The ML-estimated transverse velocity of FeMnMo is on the order of 3.24 km s⁻¹.